Values estimated by a neural network (not simulated directly):

Crystal; Symmetry; Method; Bulk modulus [GPa]
tetragonal IrMnPtSb2; I-4m2; ML-r2SCAN meta-GGA; 129
orthorhombic Sc2GePdGa4; Amm2; ML-r2SCAN meta-GGA; 104
trigonal TiRhAu2; P-3m1; ML-r2SCAN meta-GGA; 181
triclinic C5H9Si3Se; P-1; ML-r²SCAN+rVV10; 13.3